Zn₅Ag [Pmmm, orthorhombic] by ML-DFT (r2SCAN) => Drude plasma frequency 8.47 eV